Machine-learning estimates, not calculations

crystal  symmetry  case  method  remark  result
wurtzite GaN  -  Be on Ga's site next to Y on Ga's site  estimated HSE06  -  binding energy (positive if they attract) (Be_Ga(-1) + Y_Ga(0) → Be_Ga–Y_Ga(-1)) 0.2 eV
rock-salt MgO  -  one Cr atom in an interstitial position and a single H interstitial side by side  ML-predicted HSE06  -  binding energy (positive if they attract) (Cr_i(+1) + H_i(+1) → Cr_i–H_i(+2)) -0.04 eV
h-BN  P63/mmc  Li_B-O_N complex  ML-predicted HSE06  -  binding energy, neutral complex from neutral partners 6.54 eV
α-Al2O3  -  single S atom replacing O with substitutional Nb on the Al site as its nearest neighbour  ML-HSE06  -  binding energy for E_F pinned at the valence band's top -2.01 eV
rhombohedral LaAlO3  R-3c  Cr interstitial paired with Nb at a site normally held by La at nearest-neighbour distance  ML-estimated HSE06  shallow levels aren't counted  ε(+1/0) referenced to the valence band edge 4.02 eV
ZrO2  P21/c  mobile interstitial Lu with charge +3, monoclinic  surrogate r2SCAN  -  activation energy for migration 2.14 eV
3C-SiC  -  S occupying one C site next to the Cl-on-Si substitution  ML-estimated HSE06  -  binding energy (Fermi level at the conduction band's bottom) 2.46 eV
monoclinic HfO2  -  nearest-neighbour pair of I at a site normally held by O and a single H interstitial  surrogate HSE06  shallow levels aren't counted  CBM-referenced depth of ε(+6/+4) 5.48 eV
rutile TiO2  -  Ta on the Ti sublattice paired with the Lu_Ti substitutional defect at nearest-neighbour distance  ML-HSE06  shallow levels aren't counted  +1/0 charge-state transition energy above the VBM 0.34 eV
cubic ZnTe  -  In_Zn-F_i complex  ML-predicted HSE06  -  complex binding energy for total charge 0 0.47 eV
beta-Ga2O3  -  Mn_i interstitial beside Y in place of one Ga atom  surrogate HSE06  -  binding energy (attraction positive) for Y_Ga(0) + Mn_i(+3) → Y_Ga–Mn_i(+3) 0 eV
quartz-type GeO2  -  S_O-S_O complex  estimated HSE06  -  energy released by the reaction S_O(0) + S_O(+1) → S_O–S_O(+1) 0.87 eV
α-quartz SiO2  -  Zr substituting for Si paired with an extra, interstitial Be atom  surrogate HSE06  shallow levels aren't counted  position of the +1/0 level above the VBM 4.85 eV
bulk 2H-WSe2  -  Sr substituting for W and the H_i defect side by side  ML-estimated HSE06  shallow levels aren't counted  CBM-referenced depth of ε(-1/-2) 0.58 eV
hafnon (HfSiO4)  -  complex of As substituting for Si and an Y_Hf substitution  ML-estimated HSE06  -  neutral binding energy 5.46 eV
wurtzite AlN  -  As on N's site next to a vacancy of Al  surrogate HSE06  shallow levels aren't counted  thermodynamic +3/+2 level above the valence band 1.22 eV
bulk 2H-MoS2  -  nearest-neighbour configuration of a vacant Mo site and one Sr atom in place of a host Mo atom  ML-estimated HSE06  shallow levels aren't counted  (0/-1) level measured from the valence band maximum 0.36 eV
wurtzite ZnO  -  Si atom occupying a Zn site paired with a Cu_i interstitial  ML-estimated HSE06  shallow levels aren't counted  E(+3/+1) − E_VBM 2.3 eV
C  -  0 state of O_int, diamond-cubic  estimated HSE06  -  long-range migration barrier 3.54 eV
beta-Si3N4  P63/m  In on Si's site next to Zr on Si's site  estimated HSE06  shallow levels aren't counted  transition level above valence band (-2/-3) 5.43 eV
bixbyite In2O3  -  F on O's site next to Na on In's site  ML-HSE06  -  complex binding energy, F_O(+1) + Na_In(-1) → F_O–Na_In(0) 1.09 eV
germanium  -  Bi_Ge substitutional defect and one Te atom in place of a host Ge atom on neighbouring sites  ML-predicted HSE06  -  binding energy (positive if they attract) (Bi_Ge(+1) + Te_Ge(+2) + 2 e⁻ → Bi_Ge–Te_Ge(+1)) 0.33 eV
HfZrO4  Pc  nearest-neighbor pair of gallium substituting for hafnium and calcium in place of one zirconium atom, an ordered alloy  ML-estimated HSE06  -  association energy for Ca_Zr(0) + Ga_Hf(-1) → Ca_Zr–Ga_Hf(-1) 0.85 eV
InGaZnO4  P2/m  migration of interstitial Fe, ordered crystalline, charge +4  estimated r2SCAN  -  energy barrier for diffusion (excluding formation) 1.34 eV
diamond cubic Si  -  complex of the Zn-on-Si substitution and Pd substituting for Si at nearest-neighbour separation  estimated HSE06  -  complex binding energy with E_F at the conduction band's bottom 0.55 eV
zinc-blende GaAs  F-43m  La_Ga-H_i pair  surrogate HSE06  shallow levels aren't counted  location of ε(+1/-1) above the valence band edge 0.94 eV
rutile SnO2  -  Nb_Sn-Se_O pair  ML-estimated HSE06  shallow levels aren't counted  energy of the +5/+3 transition above the valence band top 0.34 eV
NiSi  -  vacancy-assisted Ag on Ni sites (with V_Ni), orthorhombic  ML-estimated r2SCAN  -  migration barrier 2.45 eV
zircon, ZrSiO4  -  interstitial Ge atoms carrying total charge +4  ML-r2SCAN  -  hopping barrier for long-range diffusion 1.08 eV
La2O3  P-3m1  K substituting La and migrating via a La vacancy carrying total charge -5, hexagonal  ML-r2SCAN  -  kinetic barrier to long-range diffusion 1.93 eV